Estimates, from a fitted model

Columns: ML-estimated fundamental band gap [eV]; ML-estimated point of fusion [K]
NaAgSnS3 is 2.20 870
NaCdCO3F is 5.28 1200
YOSbSe₂ (P4/nmm) is 0.88 1300
BaGaRhSe₄ is 1.56 1300
Pr₀.₀₅La₁.₉₅Ta₃N₇ is 1.51 2200
Sc₀.₉₉Eu₀.₀₁PO₄ is 7.06 1800
Ga0.85Te0.06Sb1.15 is 0.63 840
Rb₂SrCoSeO₂ is 1.94 1200